Surrogate-model predictions

compound & theory & remark & work of separation [J m-2] \\
\hline
P63/mmc PtSb(10-10) on P-62m SrP(10-10) & ML-predicted r²SCAN+rVV10 & this method failed a lab check: work of separation & 1.2 \\
Fm-3m Co2FeSi(110) on Pm-3m YPd3(111) & ML-predicted r²SCAN+rVV10 & - & 3.4 \\
hexagonal YCu₅(0001)/cubic BaMoO₃(111) interface & ML-predicted r²SCAN+rVV10 & - & 2.5 \\
hexagonal Sr(0001)/cubic Si(110) interface & ML-predicted r²SCAN+rVV10 & this method failed a lab check: work of separation & 2.1 \\